# Surrogate-model predictions for possibly hypothetical materials

Ga<sub>8</sub>Ni<sub>4</sub>Pt<sub>9</sub>Se<sub>6</sub>S<sub>6</sub> [#166] by ML-DFT (r2SCAN) -> quasi-static Q<sub>LSPR</sub> (−ε<sub>1</sub>/ε<sub>2</sub>) at 633 nm 0.03
SrNd<sub>2</sub>In<sub>6</sub> [#191] by ML-DFT (r2SCAN) -> quasi-static Q<sub>LSPR</sub> (−ε<sub>1</sub>/ε<sub>2</sub>) at 633 nm 0.14
Sc3Ag2Zn [P4/mmm] by ML-DFT (r2SCAN) -> quasi-static Q<sub>LSPR</sub> (−ε<sub>1</sub>/ε<sub>2</sub>) at 633 nm 0.23
ErSc2Pt2 [I4/mmm] by ML-DFT (r2SCAN) -> quasi-static Q<sub>LSPR</sub> (−ε<sub>1</sub>/ε<sub>2</sub>) at 633 nm 0.24
Zr<sub>4</sub>Ta<sub>2</sub>ZnSn [#99] by ML-DFT (r2SCAN) -> quasi-static Q<sub>LSPR</sub> (−ε<sub>1</sub>/ε<sub>2</sub>) at 633 nm 0.05
Pd<sub>2</sub>NiSn [#166] by ML-DFT (r2SCAN) -> quasi-static Q<sub>LSPR</sub> (−ε<sub>1</sub>/ε<sub>2</sub>) at 633 nm 0.39
Al<sub>3</sub>Au<sub>4</sub>Ge<sub>7</sub> [#12] by ML-DFT (r2SCAN) -> quasi-static Q<sub>LSPR</sub> (−ε<sub>1</sub>/ε<sub>2</sub>) at 633 nm 0.11
TaPt<sub>3</sub>S<sub>2</sub> [#123] by ML-DFT (r2SCAN) -> quasi-static Q<sub>LSPR</sub> (−ε<sub>1</sub>/ε<sub>2</sub>) at 633 nm 0.03
La<sub>3</sub>Rh<sub>7</sub>Ni<sub>2</sub> [#166] by ML-DFT (r2SCAN) -> quasi-static Q<sub>LSPR</sub> (−ε<sub>1</sub>/ε<sub>2</sub>) at 633 nm 0.30
Y<sub>2</sub>Mg<sub>3</sub>Ni<sub>2</sub> [#65] by ML-DFT (r2SCAN) -> quasi-static Q<sub>LSPR</sub> (−ε<sub>1</sub>/ε<sub>2</sub>) at 633 nm 0.61
Sc<sub>6</sub>Ru<sub>7</sub>Ga<sub>16</sub> [#225] by ML-DFT (r2SCAN) -> quasi-static Q<sub>LSPR</sub> (−ε<sub>1</sub>/ε<sub>2</sub>) at 633 nm 0.21
Ti<sub>2</sub>Ni<sub>6</sub>Y [#164] by ML-DFT (r2SCAN) -> quasi-static Q<sub>LSPR</sub> (−ε<sub>1</sub>/ε<sub>2</sub>) at 633 nm 0.06
Cs<sub>2</sub>Ge<sub>4</sub>In<sub>3</sub>Sn [#115] by ML-DFT (r2SCAN) -> quasi-static Q<sub>LSPR</sub> (−ε<sub>1</sub>/ε<sub>2</sub>) at 633 nm 0.00
AgAu<sub>5</sub>Zn<sub>3</sub> [#193] by ML-DFT (r2SCAN) -> quasi-static Q<sub>LSPR</sub> (−ε<sub>1</sub>/ε<sub>2</sub>) at 633 nm 2.29
RhPd<sub>2</sub>Ga [#166] by ML-DFT (r2SCAN) -> quasi-static Q<sub>LSPR</sub> (−ε<sub>1</sub>/ε<sub>2</sub>) at 633 nm 0.37
FeMo<sub>4</sub>Ir [#11] by ML-DFT (r2SCAN) -> quasi-static Q<sub>LSPR</sub> (−ε<sub>1</sub>/ε<sub>2</sub>) at 633 nm 0.07
Zn<sub>2</sub>GaSi<sub>6</sub>Ni<sub>8</sub>Rh<sub>2</sub> [#187] by ML-DFT (r2SCAN) -> quasi-static Q<sub>LSPR</sub> (−ε<sub>1</sub>/ε<sub>2</sub>) at 633 nm 0.04
MgRhCu<sub>2</sub> [#119] by ML-DFT (r2SCAN) -> quasi-static Q<sub>LSPR</sub> (−ε<sub>1</sub>/ε<sub>2</sub>) at 633 nm 0.25
WFe<sub>3</sub>Co<sub>8</sub>Ga<sub>4</sub> [#123] by ML-DFT (r2SCAN) -> quasi-static Q<sub>LSPR</sub> (−ε<sub>1</sub>/ε<sub>2</sub>) at 633 nm 0.00
Dy<sub>2</sub>InTe [#194] by ML-DFT (r2SCAN) -> quasi-static Q<sub>LSPR</sub> (−ε<sub>1</sub>/ε<sub>2</sub>) at 633 nm 0.12
CaAl<sub>3</sub>Ni<sub>5</sub>B<sub>9</sub> [#11] by ML-DFT (r2SCAN) -> quasi-static Q<sub>LSPR</sub> (−ε<sub>1</sub>/ε<sub>2</sub>) at 633 nm 0.04
Y<sub>12</sub>Au<sub>6</sub>Al [#47] by ML-DFT (r2SCAN) -> quasi-static Q<sub>LSPR</sub> (−ε<sub>1</sub>/ε<sub>2</sub>) at 633 nm 0.25
LaMn5Zn7 [Imm2] by ML-DFT (r2SCAN) -> quasi-static Q<sub>LSPR</sub> (−ε<sub>1</sub>/ε<sub>2</sub>) at 633 nm 0.23
La<sub>2</sub>AlPd<sub>6</sub>B [#166] by ML-DFT (r2SCAN) -> quasi-static Q<sub>LSPR</sub> (−ε<sub>1</sub>/ε<sub>2</sub>) at 633 nm 0.01
Nb<sub>5</sub>Au<sub>2</sub>Ge [#140] by ML-DFT (r2SCAN) -> quasi-static Q<sub>LSPR</sub> (−ε<sub>1</sub>/ε<sub>2</sub>) at 633 nm 0.05
PdPt<sub>2</sub>Zn [#123] by ML-DFT (r2SCAN) -> quasi-static Q<sub>LSPR</sub> (−ε<sub>1</sub>/ε<sub>2</sub>) at 633 nm 0.52
Ir<sub>2</sub>Zn<sub>5</sub>Ga [#71] by ML-DFT (r2SCAN) -> quasi-static Q<sub>LSPR</sub> (−ε<sub>1</sub>/ε<sub>2</sub>) at 633 nm 0.17
Na2AgAuCl6 [Fm-3m] by ML-r2SCAN+rVV10 -> quasi-static Q<sub>LSPR</sub> (−ε<sub>1</sub>/ε<sub>2</sub>) at 633 nm 0.50
BaIrAl<sub>2</sub>In<sub>4</sub> [#166] by ML-DFT (r2SCAN) -> quasi-static Q<sub>LSPR</sub> (−ε<sub>1</sub>/ε<sub>2</sub>) at 633 nm 0.09
MgCu2Sc5 [I4/mmm] by ML-DFT (r2SCAN) -> quasi-static Q<sub>LSPR</sub> (−ε<sub>1</sub>/ε<sub>2</sub>) at 633 nm 0.35
YbCo [#62] by ML-DFT (r2SCAN) -> quasi-static Q<sub>LSPR</sub> (−ε<sub>1</sub>/ε<sub>2</sub>) at 633 nm 0.05
In<sub>3</sub>AuMg<sub>2</sub> [#123] by ML-DFT (r2SCAN) -> quasi-static Q<sub>LSPR</sub> (−ε<sub>1</sub>/ε<sub>2</sub>) at 633 nm 1.47